formula, symmetry, functional, remark, result
amorphous Cu69Si31 oxynitride with 22% N, -, ML-r²SCAN+rVV10, a learned potential made the glass, gravimetric density 4.31 g cm⁻³
H22C19N6O7, R3c, ML-r²SCAN+rVV10, -, electron effective mass 13.6 mₑ
tetragonal TiLi6Ge2, "P4/mmm, No. 123", ML-r²SCAN, -, plasma frequency 3.14 eV
"In0.5Ga0.5As0.3125Sb0.6875/Hg0.4375Cd0.5625Se0.75Te0.25 heterojunction, coherently strained to (001)-oriented CdSe", -, ML-HSE06 with spin–orbit coupling, this method failed a lab check, Ev(In0.5Ga0.5As0.3125Sb0.6875) - Ev(Hg0.4375Cd0.5625Se0.75Te0.25) 0.67 eV